Crystal, Space group, Theory, Remark, r2SCAN band gap without spin-orbit coupling [eV]
HfZnN2, R-3m, ML-DFT-r2SCAN, -, 1.9
Na2MgPtO4, P2/m, ML-DFT-r2SCAN, -, 1.7
DyH3O3, P21/c, ML-DFT-r2SCAN, 4f levels left out, 5.4
Cr2CeBaN6, Amm2, ML-DFT-r2SCAN, -, 0.4
MgGeO2, Pna2_1, ML-DFT-r2SCAN, -, 2.9
ZnMg2As2, I4_1/acd, ML-DFT-r2SCAN, -, 1.1
C15H16F3AsO4, P-1, ML-DFT-r2SCAN, -, 3.4
Ge2PbMgO6, Fm-3m, ML-DFT-r2SCAN, -, 3.3